PtSe$_{2}$O$_{5}$ (Pbcn, No. 60) (300 K) was studied in ML-r²SCAN+U, where its lattice component of thermal conductivity (κ$_{l}$) equals 3.59 W/(m·K). Within ML-r²SCAN, V$_{3}$Nb$_{4}$O$_{14}$ (P4$_{2}$/mnm, No. 136) is found to have an abs(P(E$_{F}$)) of 96.4 %. Y$_{8}$HfBi$_{3}$Te$_{4}$ (Imm2, No. 44) was studied in ML-r²SCAN+rVV10, where its minimum plasma frequency equals 1.76 eV. Within ML-r²SCAN+rVV10, the molybdenum disilicide (001)/CdZnTe$_{2}$(001) [zincblende (100)] interface is found to have an interface dipole of 0.21 eV.